Output of a DFT surrogate for materials that may not exist (not calculations):

amorphous In7Ge37Sb14Te42 (at.%) by ML-r2SCAN with HSE06's shift (remark: a learned potential made the glass; this method failed a lab check) => estimated Tauc gap 0.34 eV